# Values estimated by a neural network for known or invented materials (not simulated directly)

Th₆Ir₃RuPt₁₀Au (P2₁/m, no. 11) | ML-r²SCAN | Fermi-level density of states: 0.392 per eV per atom